Values estimated by a neural network for known or invented materials (not simulated directly)

| compound | space group | method | valence spin splitting [meV] |
|---|---|---|---|
| monoclinic CeLi2Te3 | No. 12 | ML-r2SCAN+SOC | 0.00 |
| monoclinic HgFr2S2ClO4 | No. 9 | ML-r2SCAN+SOC | 2.32 |
| Li(LaF2)3(ZnF6) | P21 | ML-r2SCAN+SOC | 1.54 |
| tetragonal Zn4N2ClF | No. 121 | ML-r2SCAN+SOC | 0.04 |
| triclinic C16H12AtMnN2O3Se | No. 2 | ML-r2SCAN+SOC | 0.00 |
| monoclinic C18H8F2S2 | No. 14 | ML-r2SCAN+SOC | 0.00 |
| triclinic CdKCsFrI5 | No. 2 | ML-r2SCAN+SOC | 0.00 |
| orthorhombic CuAgSe | No. 62 | ML-r2SCAN+SOC | 0.00 |
| CaBPO5 | P3221 | ML-r2SCAN+SOC | 0.03 |
| monoclinic Ra5As3NClF3 | No. 4 | ML-r2SCAN+SOC | 8.37 |
| triclinic C26H34I2N6Ni | No. 2 | ML-r2SCAN+SOC | 0.00 |
| ZnGa2As2O7 | R32 | ML-r2SCAN+SOC | 0.09 |
| tetragonal CdK4P5O15Cl | No. 75 | ML-r2SCAN+SOC | 0.02 |
| tetragonal Ga4CsI5 | No. 87 | ML-r2SCAN+SOC | 0.00 |
| orthorhombic TlRb3As2 | No. 72 | ML-r2SCAN+SOC | 0.00 |
| monoclinic C4H8LiNO4Pd2 | No. 14 | ML-r2SCAN+SOC | 0.00 |
| monoclinic ordered BaAlSi0.5Sn0.5H | No. 14 | ML-r2SCAN+SOC | 0.01 |
| triclinic Ag2SrSiTe3S | No. 1 | ML-r2SCAN+SOC | 17.28 |
| P5H14Cl2Br2O3Pt | P-1 | ML-r2SCAN+SOC | 0.00 |
| cubic SrK2GeCl6 | No. 225 | ML-r2SCAN+SOC | 0.00 |
| triclinic Sn3Ti3Yb2CN2O14 | No. 2 | ML-r2SCAN+SOC | 0.00 |
| monoclinic InY3Te6 | No. 12 | ML-r2SCAN+SOC | 0.00 |
| RbSrTaO4 | I4mm | ML-r2SCAN+SOC | 0.66 |
| hexagonal Ca5As3H | No. 193 | ML-r2SCAN+SOC | 0.00 |